Machine-learning estimates, not calculations

formula & method & remark & interfacial work of separation [J/m2] \\
\hline
zinc metagermanate (0001) grown on CsS (010) & ML-estimated r2SCAN+rVV10 & - & 0.78 \\
niobium diselenide (0001) grown on beryllium oxide (0001)B & ML-estimated r2SCAN+rVV10 & this method failed a lab check: work of separation & 0.5 \\